1. junction between β-Al1.25In0.5Ga0.25O3 and β-Ga2O3 on a (010) β-Al0.25In0.25Ga1.5O3 substrate: an ML model of a dielectric-dependent hybrid+SOC (remark: this method failed a lab check) hole barrier from the first layer into the second -0.17 eV
2. Pnma SrHfO3(010) on I-43m Ca4Al6O13(100): ML-r2SCAN+rVV10 (remark: this method failed a lab check) work of separation 1.81 J/m²